Estimated by a model fitted to DFT

Within ML-predicted HSE06, Sr on the Ga sublattice and one Sc atom in place of a host Ga atom side by side in wurtzite GaN is found to have a defect-pair binding energy for Sc_Ga(0) + Sr_Ga(-1) → Sc_Ga–Sr_Ga(-1) of 0.01 eV. The nearest-neighbour pair of the O interstitial and one Zn atom in place of a host Ge atom in Ge-I was studied in surrogate HSE06 (remark: shallow levels aren't counted), where its ε(-1/-2) − E_V equals 0.1 eV. The 1NN complex of Mn substituting for Cu with W on the Cu sublattice in cuprite Cu2O was studied in ML-estimated HSE06, where its defect-pair binding energy for Mn_Cu(+1) + W_Cu(+1) → Mn_Cu–W_Cu(+2) equals -0.25 eV. The Cl_C-S_C complex in 4H-SiC was studied in ML-estimated HSE06 (remark: shallow levels aren't counted), where its depth of the 0/-1 level below the CBM equals 0.12 eV. Within surrogate HSE06, Te on the O sublattice paired with the Mg-on-Hf substitution at nearest-neighbour distance in baddeleyite-type HfO2 (remark: shallow levels aren't counted) is found to have a position of the +2/0 level above the VBM of 2.19 eV. Within ML-estimated HSE06, the Mg_In substitutional defect in the first coordination shell of interstitial Cr in ZB InP (remark: shallow levels aren't counted) is found to have a location of ε(+1/0) above the valence band edge of 0.78 eV. The nearest-neighbour configuration of one C atom in place of a host O atom and Sc substituting for Y in cubic Y2O3 (Ia-3) was studied in ML-estimated HSE06 (remark: shallow levels aren't counted), where its position of the +1/0 level above the VBM equals 3.29 eV. A nearest-neighbor pair of an O_i interstitial and a Sc_Si substitution in α-quartz SiO2 was studied in ML-estimated HSE06, where its binding energy (positive if they attract) (Sc_Si(-1) + O_i(-2) → Sc_Si–O_i(-3)) equals -0.97 eV. Within surrogate HSE06, a complex of a Cd_Si substitution and an extra, interstitial Fe atom in sinoite (Si2N2O) is found to have a binding energy (positive if they attract) (Cd_Si(0) + Fe_i(+1) → Cd_Si–Fe_i(+1)) of 2.06 eV. A complex of a Cl_i interstitial and a Cl_i interstitial in bixbyite In2O3 was studied in ML-predicted HSE06, where its binding energy for E_F pinned at mid-gap equals -0.03 eV. Within ML-predicted HSE06, Te on C's site next to interstitial K in diamond (remark: shallow levels aren't counted) is found to have a transition level above valence band (+1/0) of 4.76 eV. Within ML-predicted HSE06, interstitial Cu beside Sr substituting for W in 2H-WSe2 (P63/mmc) is found to have a binding energy associated with Sr_W(-2) + Cu_i(+1) → Sr_W–Cu_i(-1) of 1.02 eV.